Machine-learning estimates, not calculations

Calculations on Cr(110) on Pd-ended PdCoO2(0001) (delafossite structure) with ML-r2SCAN+rVV10 (remark: this method has passed no lab check, and failed one on pairs that react) yield a separation work of 5.64 J/m2. Calculations on a cubic YMg(110)/cubic ZnSe(110) junction with ML-r2SCAN+rVV10 (remark: this method failed a lab check: work of separation) yield an ideal work of separation (W$_{sep}$) of 1.83 J/m2. With ML-r2SCAN+rVV10, we obtain for I41/amd Mo2N(001) on Pm-3m YPt3(111) an ideal work of separation (W$_{sep}$) of 3.21 J/m2. Calculations on a L12 CuAu$_{3}$(110)/tetragonal CuAlSe$_{2}$(110) junction with ML-r2SCAN+rVV10 (remark: this method failed a lab check: work of separation) yield an ideal work of separation (W$_{sep}$) of 1.39 J/m2. With ML-r2SCAN+rVV10, we obtain for a cubic MgAg(111)/Mn5Si3-type Y$_{5}$Si$_{3}$(0001) junction an ideal work of separation (W$_{sep}$) of 2.46 J/m2. Calculations on R-3c LaCuO3(10-14) on Fd-3m LaPt2(110) with ML-r2SCAN+rVV10 yield an ideal work of separation (W$_{sep}$) of 3.91 J/m2. Calculations on P4/mmm NbRu(101) on Fm-3m PaN(100) with ML-r2SCAN+rVV10 yield an ideal work of separation (W$_{sep}$) of 3.27 J/m2. Calculations on Pm-3m SrTiO3(110) on Fm-3m Rb2Se(111) with ML-r2SCAN+rVV10 yield an ideal work of separation (W$_{sep}$) of 0.29 J/m2. With ML-r2SCAN+rVV10, we obtain for a tetragonal NbAs(103)/rhombohedral LaCuO$_{3}$(11$\bar{2}$0) junction an ideal work of separation (W$_{sep}$) of 2.22 J/m2. With ML-r2SCAN+rVV10, we obtain for a cubic Cu$_{3}$Au(100)/cubic LaTe(100) junction an ideal work of separation (W$_{sep}$) of 1.67 J/m2. With ML-r2SCAN+rVV10, we obtain for Al(001) bonded to X1 oxyorthosilicate-type La$_{2}$SiO$_{5}$(100) (remark: this method failed a lab check: a work of adhesion's change between two substrates) a separation work of 0.92 J/m2. Calculations on a tetragonal Ni$_{2}$B(101)/tetragonal Mn$_{2}$Au(110) junction with ML-r2SCAN+rVV10 yield an ideal work of separation (W$_{sep}$) of 3.28 J/m2.